Within ML-DFT-HSE06, BaCoO3 (Pnma) is found to have a mh* of 4 m_0. SnLaLiSe3 (Cmcm, No. 63) was studied in ML-r2SCAN+rVV10, where its mh* equals 0.9 m_0. TiGeNOF9 (P2_13, No. 198) was studied in ML-DFT-r2SCAN, where its mh* equals 41 m_0. Within ML-r2SCAN+U, HgZnNiF6 (P-31c, No. 163) is found to have a mh* of 5 m_0.